Properties predicted by machine learning for materials that may not exist

ML-r2SCAN meta-GGA run on rhombohedral ScTaC₂ (R3̄m) finished: bulk resistivity at room temperature = 18.4 μΩ-cm
ML-r2SCAN meta-GGA run on cubic YbBi₂ (Fd3̄m) finished: bulk resistivity at room temperature = 55 μΩ-cm
ML-r2SCAN meta-GGA run on tetragonal SmGa₄Au₄ (I4/mmm) finished: bulk resistivity at room temperature = 24.7 μΩ-cm
ML-r2SCAN meta-GGA run on orthorhombic YCu₄In (Cmmm) finished: bulk resistivity at room temperature = 12.6 μΩ-cm
ML-r2SCAN meta-GGA run on monoclinic La₁₂HfAl₄CrPd₃ (C2) finished: bulk resistivity at room temperature = 258 μΩ-cm
ML-r2SCAN meta-GGA run on trigonal La₃Mg₇N₂ (P3̄m1) finished: bulk resistivity at room temperature = 43.3 μΩ-cm
ML-r2SCAN meta-GGA run on orthorhombic Sc₂V₂Te₁₃ (Amm2) finished: bulk resistivity at room temperature = 128 μΩ-cm
ML-r2SCAN meta-GGA run on Sc5Pd2Se2S5 (P-6m2) finished: bulk resistivity at room temperature = 83 μΩ-cm